Learned estimates of DFT results for materials that may not exist (not calculations).

Ba6Ir2Co [P-31m] / ML-r2SCAN / absorptive part ε<sub>2</sub> of the interband dielectric function averaged from 800 to 2500 nm 17
CaNi<sub>2</sub>GeIrPd<sub>5</sub> [C2/m] / ML-r2SCAN / absorptive part ε<sub>2</sub> of the interband dielectric function averaged from 800 to 2500 nm 48
AlCo<sub>2</sub>Sc [Pmma] / ML-r2SCAN / absorptive part ε<sub>2</sub> of the interband dielectric function averaged from 800 to 2500 nm 41
GaAc<sub>2</sub>Se [Cmcm] / ML-r2SCAN / absorptive part ε<sub>2</sub> of the interband dielectric function averaged from 800 to 2500 nm 21
BiPrTe [P4/nmm] / ML-r2SCAN+rVV10 / absorptive part ε<sub>2</sub> of the interband dielectric function averaged from 800 to 2500 nm 9
ZrPd2Au [P4/mmm] / ML-r2SCAN / absorptive part ε<sub>2</sub> of the interband dielectric function averaged from 800 to 2500 nm 12
Y4IrIn3 [R3] / ML-r2SCAN / absorptive part ε<sub>2</sub> of the interband dielectric function averaged from 800 to 2500 nm 38
Au4NiPt5 [P4/mmm] / ML-r2SCAN / absorptive part ε<sub>2</sub> of the interband dielectric function averaged from 800 to 2500 nm 46
YZrSr4 [P4/mmm] / ML-r2SCAN / absorptive part ε<sub>2</sub> of the interband dielectric function averaged from 800 to 2500 nm 29
W<sub>9</sub>Mo<sub>3</sub>FeCr<sub>13</sub>Ta<sub>2</sub> [P4/mmm] / ML-r2SCAN / absorptive part ε<sub>2</sub> of the interband dielectric function averaged from 800 to 2500 nm 46
ordered Ti<sub>2</sub>Te<sub>0.5</sub>Se<sub>0.5</sub>C [P4<sub>2</sub>/m] / ML-r2SCAN / absorptive part ε<sub>2</sub> of the interband dielectric function averaged from 800 to 2500 nm 34
Cr<sub>8</sub>Ta<sub>3</sub>ScHf<sub>4</sub> [P6<sub>3</sub>/mcm] / ML-r2SCAN / absorptive part ε<sub>2</sub> of the interband dielectric function averaged from 800 to 2500 nm 45